formula	functional	remark	n-type Schottky barrier height [eV]
copper dialuminide/zinc oxide (0001) Schottky junction	ML-r²SCAN with HSE06 band edges	this method failed a lab check	-0.76